Surrogate-model predictions for possibly hypothetical materials (not first-principles results):

With ML-r2SCAN+rVV10, we obtain for two-layer ZnAs2O4 (remark: this method failed a lab check) a work of separation of 0.353 J/m². With ML-r2SCAN+rVV10, we obtain for two-layer NbRhS4 (remark: this method failed a lab check) a work of separation of 0.343 J/m².